Formula & Space group & System & Method & Result \\
\hline
Zn2Sn2AsP3 & C2 & for T = 300 K & ML-r²SCAN+rVV10 & lattice thermal conductivity κ_pure of isotopically pure material 29.6 W/m·K \\
Hf3S4O2 & Imm2 & temperature: 300 & ML-r2SCAN & isotopically pure average lattice thermal conductivity at room temperature (r2SCAN, BTE) 8.4 W/m·K \\
Li5LaSe4 & C2/m & temperature: 300 & ML-r²SCAN+rVV10 & isotopically pure average lattice thermal conductivity at room temperature (r2SCAN, BTE) 1.93 W/m·K \\
GaAl3N4 & Pm & - & ML-r2SCAN & isotopically pure average lattice thermal conductivity at room temperature (r2SCAN, BTE) 148 W/m·K \\
HfTiMnPbO8 & P-1 & - & ML-r2SCAN & isotopically pure average lattice thermal conductivity at room temperature (r2SCAN, BTE) 4.9 W/m·K \\
beta-magnesium sulphate & - & - & ML-r2SCAN & isotopically pure average lattice thermal conductivity at room temperature (r2SCAN, BTE) 3.9 W/m·K \\
K2Te3O9(SeO3) & C2/m & for T = 300 K & ML-r2SCAN & lattice thermal conductivity κ_pure of isotopically pure material 1.10 W/m·K \\
K3CoO3 & P-1 & for T = 300 K & ML-r²SCAN+U & lattice thermal conductivity κ_pure of isotopically pure material 1.32 W/m·K \\
WMoN4 & P-6m2 & temperature: 300 & ML-r2SCAN & isotopically pure average lattice thermal conductivity at room temperature (r2SCAN, BTE) 186 W/m·K \\
LaGaO3 (lanthanum gallium oxide) & Pnma & - & ML-r2SCAN & isotopically pure average lattice thermal conductivity at room temperature (r2SCAN, BTE) 5.0 W/m·K \\
Sr11(CN2)2N6 & P4_2/mnm & for T = 300 K & ML-r2SCAN & lattice thermal conductivity κ_pure of isotopically pure material 1.09 W/m·K \\
BaMg(CO3)2 (barium magnesium carbonate) & Pmc2_1 & for T = 300 K & ML-r2SCAN & lattice thermal conductivity κ_pure of isotopically pure material 1.63 W/m·K \\